## Al3InSb2As2 [Pm], (011) surface, from the bulk band edges
ML-DFT-HSE06 results
VBM depth below vacuum: 5.04 eV